Rough figures, taken from calculations and perturbed at random.

For the lowest energy found at a separation of 4.6 Å relative to the nearest-neighbor pair (charge state -2) of a C substitutional on S complexed with a Mo substitutional on W in tungstenite (WS2) (P63/mmc, #194), approximate DFT (r2SCAN) yields about 0.05 eV.
Evaluating the association energy ((C_Si-C_Si)¹⁺ formed from C_Si⁰ + C_Si¹⁺, > 0 is attractive) for a C substitutional on Si complexed with a C substitutional on Si in beta-Si3N4 with approximate DFT (r2SCAN) gives about 0.63 eV.
The approximate hybrid DFT (HSE06) number for the (0/2+) defect level below the bottom of the conduction band of Al on Zn's site next to In on Zn's site in zinc-blende ZnSe (F-43m) is 0.15 eV.
The highest TS energy among impurity hops for vacancy-mediated N diffusion on the O sublattice in Sc2O3 (scandium oxide) (Ia-3, #206, bixbyite, singly positive), according to approximate DFT (r2SCAN), is 1.21 eV.
For As for Si in the film (site 2, with 4 Co and 2 Si as neighbours) at a contact of amorphous Co0.50Si0.50 on Si, sample 1, the ΦBn shift expected from approximate HSE06 (Ansatz, unrelaxed, k points: 2) is -0.1 eV.
The predicted association energy (neutral pair from neutral constituents, > 0 is attractive) for a C substitutional on As complexed with interstitial H in zinc blende GaAs, using approximate hybrid DFT (HSE06), is 2.6 eV.
In this work, the (2-/1-) defect level above the top of the valence band for a F substitutional on O complexed with an O vacancy in A-type La2O3 at the approximate DFT (r2SCAN) level is about 4.12 eV.
Turning to interstitial H complexed with interstitial O in ferroelectric orthorhombic HfO2, the approximate hybrid DFT (HSE06) association energy (neutral pair from neutral constituents, > 0 is attractive) amounts to 2.87 eV.
The approximate r2SCAN+rVV10 number for the energy per unit area to separate the interface into unrelaxed slabs of ML MoSe2 supported on Au(111) is 0.53 J/m^2.
The approximate PBE0 result for the (1-/0) defect level above the top of the valence band of a C substitutional on N complexed with a N vacancy in h-BN (P63/mmc, #194) (remark: C_N–v_N(0) has rearranged away from the named sites; C_N–v_N(-1) has rearranged away from the named sites) is 5.0 eV.
At the approximate DFT (r2SCAN) level, the energy difference ΔE (substitutional site in the 2nd Si atomic plane minus main interfacial site) for a substitutional Te impurity (Ge or Si site) at the Si0.5Ge0.5-on-Si(001) interface (2D concentration of 1.69×10¹⁴ atoms per cm²) (remark: the alloy is an ordered stand-in) is 0.04 eV.
Property: conduction band offset ΔEc (positive if lower in Sb2Te2Se); system: an orthorhombic GeSe(001)/rhombohedral Sb2Te2Se(0001) heterostructure; approximate r2SCAN+rVV10 with HSE06 band edges value: 1.16 eV.
The migration barrier Em in the [1 0 0] direction that approximate hybrid DFT (HSE06) assigns to Mo diffusing interstitially in SnO2 (tin oxide) (P42/mnm, #136, rutile, triply positive, unpaired electrons: 3) (remark: At the lowest form or the saddle a carrier is only weakly bound, and spreads over much of the supercell; If the spin changes on the way, to 1 unpaired electrons, the barrier in r2SCAN could be as low as 1.38 eV; If the spin changes on the way, to 1 unpaired electrons, the barrier in HSE06 could be as low as 1.51 eV) is about 1.8 eV.
Property: association energy (neutral pair from neutral constituents, > 0 is attractive); system: Hf on Ga's site next to Zr on Ga's site in β-Ga2O3 (C2/m); approximate hybrid DFT (HSE06) value: -0.40 eV.
Within approximate PBE0, the (4-/2-) defect level above the top of the valence band for a Ti substitutional on Hf complexed with a Hf vacancy in hafnon (HfSiO4) (remark: Ti_Hf–v_Hf(-4) may not be converged) comes to about 2.37 eV.
Entry for As diffusing interstitially in Cu2O (copper oxide) (Pn-3m, #224, cuprite, singly negative) (remark: The lowest form's or the saddle's largest moves, in the smaller cell and then in HSE06, add up to over 0.8 Å, so HSE06's value is less sure): approximate DFT (r2SCAN) 3D migration barrier = about 0.7 eV.
The short answer is that the approximate HSE06 with spin–orbit coupling E_seg relative to the bulk for Ga substituting for Si in atomic plane 3 of the interface between amorphous Ti0.50(Si,Ge)0.50 and Si0.5Ge0.5 (site 1, coordinated by 3 Ge and 1 Si, sample 17) is -0.45 eV.
When As on N's site next to F on N's site in wurtzite GaN (P63mc) is treated with approximate hybrid DFT (HSE06), the association energy (neutral pair from neutral constituents, > 0 is attractive) is 1.0 eV.
